1. Sm$_3$Fe$_2$Sn$_7$ [Cmmm]: ML-r²SCAN bulk elastic modulus 70 GPa